Estimates for ideal, clean interfaces

## Fd-3m LaRh2(111) on P4/mmm TiAl(001)
ML-r2SCAN+rVV10 results
work of separation: 3.29 J/m²

## AgGaSe2(101) (I-42d) on InP(110) (F-43m)
ML-r2SCAN+rVV10 results
work of separation: 0.65 J/m²

## MoO2(001) (P4_2/mnm) on NaInS2(10-14) (R-3m)
ML-r2SCAN+rVV10 results
remark: this method failed a lab check: work of separation
work of separation: 0.77 J/m²

## Pa-3 ZnSe2(100) on P4/nmm Bi2OS2(001)
ML-r2SCAN+rVV10 results
work of separation: 0.33 J/m²

## C2/m TaTe2(20-1) on P21/c MoO2(10-1)
ML-r2SCAN+rVV10 results
work of separation: 0.37 J/m²

## CuGaSe2(101) (I-42d) on ZnTe(110) (F-43m)
ML-r2SCAN+rVV10 results
work of separation: 0.49 J/m²

## Cu3Sn(100) (Pmmn) on HoTl(111) (Pm-3m)
ML-r2SCAN+rVV10 results
work of separation: 2.01 J/m²

## ZnSnP2(110) (I-42d) on PbTiO3(210) (P4mm)
ML-r2SCAN+rVV10 results
work of separation: 1.13 J/m²

## MoO2(100) (P4_2/mnm) on MgF2(110) (P4_2/mnm)
ML-r2SCAN+rVV10 results
remark: this method failed a lab check: work of separation
work of separation: 1.05 J/m²

## I4/mmm Pt2Si(101) on Fdd2 Au2O3(010)
ML-r2SCAN+rVV10 results
remark: this method failed a lab check: work of separation
work of separation: 2.3 J/m²

## SrHfO3(010) (Pnma) on KH(100) (Fm-3m)
ML-r2SCAN+rVV10 results
work of separation: 1.62 J/m²

## Ir(111) (Fm-3m) on TiGe2(010) (Fddd)
ML-r2SCAN+rVV10 results
work of separation: 4.05 J/m²

## NiSi(001) (Pnma) on ZnSe2(100) (Pa-3)
ML-r2SCAN+rVV10 results
remark: this method failed a lab check: work of separation
work of separation: 1.43 J/m²

## CuAu3(110) (Pm-3m) on SiSe2(010) (Ibam)
ML-r2SCAN+rVV10 results
remark: this method failed a lab check: work of separation
work of separation: 0.63 J/m²

## Pm-3m FeRh(100) on C2/m Ga4GeO8(001)
ML-r2SCAN+rVV10 results
remark: this method failed a lab check: work of separation
work of separation: 2.68 J/m²

## LuMg(100) (Pm-3m) on C(100) (Fd-3m)
ML-r2SCAN+rVV10 results
remark: this method failed a lab check: work of separation
work of separation: 5.27 J/m²

## Cu(100) (Fm-3m) on PrOI(001) (P4/nmm)
ML-r2SCAN+rVV10 results
remark: this method failed a lab check: work of separation
work of separation: 0.41 J/m²

## ZrSi2(010) (Cmcm) on Cu2MgSiS4(010) (Pmn2_1)
ML-r2SCAN+rVV10 results
remark: this method failed a lab check: work of separation
work of separation: 1.46 J/m²

## As(0001) (R-3m) on MoP(10-11) (P-6m2)
ML-r2SCAN+rVV10 results
work of separation: 1.59 J/m²

## Ce(001) on an AlPO4(10−12) substrate
ML-r2SCAN+rVV10 results
remark: this method failed a lab check: a work of adhesion's change between two substrates
work of separation: 1.61 J/m²

## Co(0001) on B-ended NbB2(0001) (aluminium diboride structure)
ML-r2SCAN+rVV10 results
remark: this method has passed no lab check, and failed one on pairs that react
work of separation: 4.7 J/m²

## P63/mmc Nb2AlC(0001) on P3221 SiO2(10-10)
ML-r2SCAN+rVV10 results
remark: this method failed a lab check: work of separation
work of separation: 3.46 J/m²

## P6/mmm ThNi2(10-10) on R-3m NaHoS2(10-14)
ML-r2SCAN+rVV10 results
remark: this method failed a lab check: work of separation
work of separation: 1.81 J/m²

## LaGa2(10-12) (P6/mmm) on TiSi2(001) (Fddd)
ML-r2SCAN+rVV10 results
work of separation: 2.07 J/m²

## YAlO3(110) (Pnma) on Pr2O2Se(0001) (P-3m1)
ML-r2SCAN+rVV10 results
work of separation: 1.35 J/m²

## Im-3m Mo(110) on P4/mcc NbTe4(111)
ML-r2SCAN+rVV10 results
work of separation: 2.55 J/m²

## Rh2P(111) (Fm-3m) on Na(111) (Im-3m)
ML-r2SCAN+rVV10 results
work of separation: 1.47 J/m²

## V(111) (Im-3m) on SmRh(111) (Pm-3m)
ML-r2SCAN+rVV10 results
work of separation: 4.24 J/m²

## Y2C(0001) (R-3m) on Zn(0001) (P6_3/mmc)
ML-r2SCAN+rVV10 results
work of separation: 2.21 J/m²

## Co2B(110) (I4/mcm) on Cs2Se3(110) (Cmc2_1)
ML-r2SCAN+rVV10 results
remark: this method failed a lab check: work of separation
work of separation: 1.27 J/m²

## P21212 Pd7Se4(100) on I4/mcm Fe2B(001)
ML-r2SCAN+rVV10 results
work of separation: 2.88 J/m²

## Ta(110) on a GaN(11−20) substrate
ML-r2SCAN+rVV10 results
remark: this method failed its lab check
work of separation: 3.2 J/m²